# Properties predicted by machine learning for real and hypothetical materials (not simulated directly)

With ML-r2SCAN+rVV10, we obtain for GeH2Cl2 [C2/m, no. 12] an electron effective mass of 0.56 m₀.